Estimated by a model fitted to DFT

* Cd(0001) on CaSnO3(001) (orthorhombic perovskite structure): surrogate r²SCAN+rVV10 (remark: this method failed a lab check: a work of adhesion's change between two substrates) W_sep 0.81 J/m2
* SiO2(001) [I-42d] grown on In2Ge2O7(010): surrogate r²SCAN+rVV10 W_sep 2.12 J/m2
* Pmmn RuB2(001) on Pbcn FeAl3Si2(110): surrogate r²SCAN+rVV10 W_sep 3.67 J/m2
* Li2CeP2(0001) grown on cubic CdS(111)A: surrogate r²SCAN+rVV10 W_sep 0.95 J/m2
* Y3TaO7(110) grown on MgSiN2(100): surrogate r²SCAN+rVV10 W_sep 1.77 J/m2
* Pd(111) on V-ended aluminium diboride-structured VB2(0001): surrogate r²SCAN+rVV10 (remark: this method has passed no lab check, and failed one on pairs that react) W_sep 5.27 J/m2
* TbHg(110) grown on Ti3AlC2(0001): surrogate r²SCAN+rVV10 W_sep 3.1 J/m2
* Nb3Sn(100) grown on Ag(100): surrogate r²SCAN+rVV10 W_sep 2.59 J/m2
* I4/mmm TiAl3(101) on P63/mmc Tm(0001): surrogate r²SCAN+rVV10 W_sep 2.93 J/m2
* P4/mmm MnPt(101) on Pmn21 Te2SO7(010): surrogate r²SCAN+rVV10 (remark: this method failed a lab check: work of separation) W_sep 0.61 J/m2
* SrMg(100) grown on MgSc2S4(110): surrogate r²SCAN+rVV10 (remark: this method failed a lab check: work of separation) W_sep 1.35 J/m2
* PtGe(001) grown on FeAl3Si2(001): surrogate r²SCAN+rVV10 W_sep 2.76 J/m2
* TiC(100) grown on MnAl(201): surrogate r²SCAN+rVV10 W_sep 2.68 J/m2
* NiSi2(110) grown on K(100): surrogate r²SCAN+rVV10 W_sep 1.12 J/m2
* CoPt(100) grown on Cu(110): surrogate r²SCAN+rVV10 W_sep 3.74 J/m2
* LaSb(100) grown on MgF2(100): surrogate r²SCAN+rVV10 (remark: this method failed a lab check: work of separation) W_sep 0.73 J/m2